Estimates for ideal, clean interfaces

At the ML-estimated r²SCAN+rVV10 level, Hf3Ge(110) [P42/n] on top of MgAu(110) [Pm-3m] shows a work of separation (WoS) of 3.12 J/m^2.
At the ML-estimated r²SCAN+rVV10 level, Bi(0001) [R-3m] on top of Ge(110) [Fd-3m] (remark: this method failed a lab check: work of separation) shows a work of separation (WoS) of 0.67 J/m^2.
According to ML-estimated r²SCAN+rVV10, I4/mcm CuAl2(101) on P63/mmc Ti(10-10) has a work of separation (WoS) of 3.68 J/m^2.
At the ML-estimated r²SCAN+rVV10 level, V2GaC(0001) [P63/mmc] on top of TaO2(100) [P42/mnm] shows a work of separation (WoS) of 3.74 J/m^2.
At the ML-estimated r²SCAN+rVV10 level, ThGe(100) [Fm-3m] on top of ErSb(100) [Fm-3m] shows a work of separation (WoS) of 1.67 J/m^2.
At the ML-estimated r²SCAN+rVV10 level, Pmn21 WTe2(001) on P213 PdGa(110) shows a work of separation (WoS) of 0.88 J/m^2.
At the ML-estimated r²SCAN+rVV10 level, Pmmn TaNi3(010) on P-6m2 LiPd(10-10) shows a work of separation (WoS) of 3.82 J/m^2.
At the ML-estimated r²SCAN+rVV10 level, Cmcm NiB(110) on Pm-3n V3Sn(100) shows a work of separation (WoS) of 4.26 J/m^2.